Estimated by a model fitted to DFT

Task: estimate the ML-r2SCAN+rVV10 result for P4/mmm FePt(101) on R-3m KLaTe2(0001) (remark: this method failed a lab check: work of separation).
Answer: work of interfacial separation 0.37 J/m2

Q: What does ML-r2SCAN+rVV10 give for the P63mc AlN(10-10)/P-31m Li2ZrF6(10-10) interface?
A: The work of interfacial separation is 1.43 J/m2.